BeHgSe₂(112) surface [P4̄m2]; ML-r²SCAN; energy of nitrogen adsorption with the regularized-restored SCAN (r²SCAN) functional 1.6 eV
Ga₂ZnSiAs₄(100) surface [P222₁]; ML-RPBE; hydrogen adsorption energy calculated with the RPBE functional 0.1 eV
CoRh₃(100) surface [Pm3̄m]; ML-r²SCAN; energy of oxygen adsorption with the regularized-restored SCAN (r²SCAN) functional -0.1 eV
Ni3In13Cu2 [P-31m], (0001) surface; ML-RPBE; oxygen adsorption energy calculated with the RPBE functional 0.7 eV
PbNa₂S₂(0001) surface [P3̄]; ML-BEEF-vdW, on RPBE's structures; BEEF-vdW hydrogen adsorption energy E_ads 1.2 eV
Hf3TiC4 [Pm-3m], (110) surface; an ML model of the study of adsorption in HSE06 (starting from r²SCAN+rVV10's structures); HSE06 ΔE_ads(S) -2.2 eV
Ti₅O₄(110) surface [I4/m]; ML-r²SCAN; energy of nitrogen adsorption with the regularized-restored SCAN (r²SCAN) functional -2.3 eV
SbMoSi₄(010) surface [P2]; ML-RPBE; oxygen adsorption energy calculated with the RPBE functional -0.5 eV
OsCoGe₂(100) surface [P2₁]; an ML model of the study of adsorption in HSE06 (starting from r²SCAN's structures); HSE06 ΔE_ads(F) -0.2 eV
CoCrSmSi₂(103) surface [P4/nmm]; ML-r²SCAN; NH₃ adsorption energy (r2SCAN) -1.1 eV
MoGaAl [Cmcm], (111) surface; ML-r²SCAN; energy of carbon adsorption with the regularized-restored SCAN (r²SCAN) functional 1.9 eV
V₃LaSr₂O₁₁(001) surface [P1̄]; ML-r²SCAN; energy of hydrogen adsorption with the regularized-restored SCAN (r²SCAN) functional 0.0 eV